Q: What does ML-r2SCAN meta-GGA give for Pd3La5 [P6_3/mcm, no. 193]?
A: The root-mean-square Fermi velocity is 2.57 ×10⁵ m/s.

Task: estimate the ML-r2SCAN meta-GGA result for Ga9Zn6La15Ba10 [P2_1, no. 4].
Answer: root-mean-square Fermi velocity 1.41 ×10⁵ m/s

Q: What does ML-r2SCAN+rVV10 give for AgTeS4 [P2/c, no. 13]?
A: The root-mean-square Fermi velocity is 2.79 ×10⁵ m/s.

Q: What does ML-r2SCAN meta-GGA give for Ni2Pd2RhLa [P3, no. 143]?
A: The root-mean-square Fermi velocity is 3.27 ×10⁵ m/s.

Q: What does ML-r2SCAN meta-GGA give for RhMn6Sb2 [P-62m, no. 189]?
A: The root-mean-square Fermi velocity is 3.02 ×10⁵ m/s.

Q: What does ML-r2SCAN meta-GGA give for Zr3Ni8Ga [R3m]?
A: The root-mean-square Fermi velocity is 1.99 ×10⁵ m/s.

Q: What does ML-r2SCAN meta-GGA give for Zn2Ag5Y5 [C2/m, no. 12]?
A: The root-mean-square Fermi velocity is 3.15 ×10⁵ m/s.

Q: What does ML-r2SCAN meta-GGA give for Al2Pd4Zn3 [P-3m1]?
A: The root-mean-square Fermi velocity is 9.3 ×10⁵ m/s.

Q: What does ML-r2SCAN meta-GGA give for Co7Ga3Ge7 [P1, no. 1]?
A: The root-mean-square Fermi velocity is 2.06 ×10⁵ m/s.

Q: What does ML-r2SCAN meta-GGA give for NiAuBi2 [P-3m1]?
A: The root-mean-square Fermi velocity is 8.0 ×10⁵ m/s.

Task: estimate the ML-r2SCAN meta-GGA result for Cu6AuSb [P4/mmm].
Answer: root-mean-square Fermi velocity 9.1 ×10⁵ m/s

Q: What does ML-r2SCAN meta-GGA give for SnV5Sb2 [P-4m2]?
A: The root-mean-square Fermi velocity is 1.80 ×10⁵ m/s.

Q: What does ML-r2SCAN meta-GGA give for GaRh12Te6 [Im-3, no. 204]?
A: The root-mean-square Fermi velocity is 2.37 ×10⁵ m/s.

Q: What does ML-r2SCAN meta-GGA give for Al6CS3 [P2_1/c, no. 14]?
A: The root-mean-square Fermi velocity is 4.08 ×10⁵ m/s.

Task: estimate the ML-r2SCAN meta-GGA result for BiIrNi4 [I-43m, no. 217].
Answer: root-mean-square Fermi velocity 2.46 ×10⁵ m/s

Task: estimate the ML-r2SCAN+rVV10 result for ZnBiAu [P2_13, no. 198].
Answer: root-mean-square Fermi velocity 7.01 ×10⁵ m/s

Task: estimate the ML-r2SCAN meta-GGA result for SnPdAs [Pmn2_1, no. 31].
Answer: root-mean-square Fermi velocity 7.30 ×10⁵ m/s

Q: What does ML-r2SCAN+rVV10 give for Ac6NaTe2As2Se10 [C2, no. 5]?
A: The root-mean-square Fermi velocity is 4.76 ×10⁵ m/s.

Task: estimate the ML-r2SCAN meta-GGA result for PdNiV2 [P4/mmm, no. 123].
Answer: root-mean-square Fermi velocity 3.49 ×10⁵ m/s

Q: What does ML-r2SCAN meta-GGA give for Zr4ZnGa [I422]?
A: The root-mean-square Fermi velocity is 2.92 ×10⁵ m/s.

Q: What does ML-r2SCAN+rVV10 give for InPdSe4 [P2/m, no. 10]?
A: The root-mean-square Fermi velocity is 5.06 ×10⁵ m/s.

Task: estimate the ML-r2SCAN meta-GGA result for Ac3Pd4As [Pm].
Answer: root-mean-square Fermi velocity 3.60 ×10⁵ m/s

Task: estimate the ML-r2SCAN meta-GGA result for Cu2InZnCa2Si8 [P-4m2, no. 115].
Answer: root-mean-square Fermi velocity 8.7 ×10⁵ m/s

Task: estimate the ML-r2SCAN meta-GGA result for AlFeLu2C [P4/mmm, no. 123].
Answer: root-mean-square Fermi velocity 3.62 ×10⁵ m/s